Machine-learning estimates for real and hypothetical materials (not calculations):

Calculations on As4CdSn2Zn (#82) with ML-G0W0 with spin-orbit coupling yield a predicted electronic band gap of 0.32 eV. Calculations on Ag5AsCIn6Li2 (#74) with ML-r²SCAN+rVV10 yield a bulk modulus of 67 GPa. Calculations on the (11-20) surface of Mg4SSe3 (#160) (from the bulk band edges) with ML-HSE06 yield a valence band maximum below the vacuum level of 6.82 eV. With ML-r²SCAN+D3, we obtain for glassy GeAsSe (atomic ratio Ge:As:Se = 44:17:39) (remark: a learned potential made the glass) a predicted band gap (tail states excluded) of 1.34 eV. Calculations on a Li3P(0001)/BaSnO3(100) stack with ML-r²SCAN+rVV10 with HSE06 band edges yield a hole barrier from Li3P into BaSnO3 of 2.64 eV. With ML-r²SCAN, we obtain for a neutral S vacancy in Ba2CuInS4 (P21/m) (S-rich) a formation energy E_f of 2.37 eV. With ML-r²SCAN+rVV10, we obtain for BiCu7Pd2S10Sb2Se3 (#156) a formation enthalpy of -0.30 eV/atom. Calculations on a neutral Al vacancy in Hf2TiAl3 (C222) (Al-rich) with ML-r²SCAN yield a formation energy E_f of 2.82 eV. With ML-r²SCAN+rVV10, we obtain for ZrIr3Mn (I4/mmm) a formation enthalpy of -0.64 eV/atom. Calculations on P-3m1 Sm2O2S(0001) on Fm-3m TbN(100) with ML-r²SCAN+rVV10 with HSE06 band edges (remark: 4f levels left out) yield a hole barrier from Sm2O2S into TbN of -1.70 eV. Calculations on the (010) surface of Sr6Si5N2 (Pmmn) with ML-r²SCAN yield a work function φ of 2.96 eV. Calculations on Mo3NPt (#221) with ML-r²SCAN yield a ρ(300 K) of 39.3 μΩ·cm.